Rough figures, taken from calculations and perturbed at random

| compound | symmetry | system | functional | remark | result |
|---|---|---|---|---|---|
| alpha-GaN | - | Li replacing a Ga atom next to Sn at a Ga site | approximate HSE06 | - | transition level for 0/-1 relative to the VBM 0.92 eV |
| α-Al2O3 | - | complex of N occupying one O site and Y on the Al sublattice at nearest-neighbour separation | approximate HSE06 | N_O–Y_Al(+4) may not be converged; the host may rearrange around N_O–Y_Al(+3); the host may rearrange around N_O–Y_Al(+4) | position of the +4/+3 level above the VBM -0.06 eV |
| zinc-blende SiGe | - | vacancy of Ge next to a vacancy of Ge, an ordered alloy | approximate HSE06 | v_Ge–v_Ge(-1) can rearrange into a lower defect; v_Ge–v_Ge(-2) can rearrange into a lower defect; a lower state of v_Ge–v_Ge(-2) may be missing | ε(-1/-2) above the valence band maximum 0.91 eV |
| 4H-carborundum | P63mc | defect pair of a vanadium dopant on a Si site and a Ge dopant on a Si site | approximate hybrid DFT (HSE06) | - | transition level above valence band (+1/0) 0.85 eV |
| monoclinic HfO2 | P21/c | 1NN complex of La at a site normally held by Hf with C at a site normally held by O | approximate HSE06 | the host may rearrange around C_O–La_Hf(+5); C_O–La_Hf(+5) may not be converged | energy of the +5/+3 transition above the valence band top 2.61 eV |
| HfSiO4 | I41/amd | single Si atom replacing Hf directly beside B on the Si sublattice | approximate HSE06 | - | position of the -1/-2 level above the VBM 6.25 eV |
| zinc-blende InP | - | single C atom replacing P and P at a site normally held by In side by side | approximate HSE06 | - | +1/0 level, VBM-referenced 1 eV |
| cubic Y2O3 | Ia-3 | Al on the Y sublattice in the first coordination shell of the Al-on-Y substitution | approximate HSE06 | the host may rearrange around Al_Y–Al_Y(+2) | ε(+2/+1) referenced to the valence band edge 1.28 eV |